Neural-network predictions (not calculations):

[ML-HSE06 hybrid DFT] CuAuS2 in C2/m: estimated band gap = 0.00 eV